Machine-learning estimates, not calculations

Diffusion of O-site As via O vacancies in lanthanum oxide (La2O3) (No. 164) (hexagonal, charge state +1) was studied in surrogate DFT (r2SCAN), where its migration barrier equals 2.05 eV. The Cd_{Al}–H_{i} pair in theta-Al2O3 was studied in surrogate hybrid DFT (HSE06) (remark: shallow levels aren't counted), where its charge-state transition level (0/+) referenced to the VBM equals 0.39 eV. Within ML-hybrid DFT (HSE06), the B_{Ge}–K_{i} pair in rutile GeO2 is found to have a pair binding energy (neutral pair from neutral constituents, energy released on pairing) of 4.1 eV. Within estimated hybrid DFT (HSE06), As incorporated on the Si sublattice neighboring vanadium in an interstitial position in 4H-SiC (No. 186) (remark: shallow levels aren't counted) is found to have a charge-state transition level (0/+) referenced to the VBM of 2.48 eV.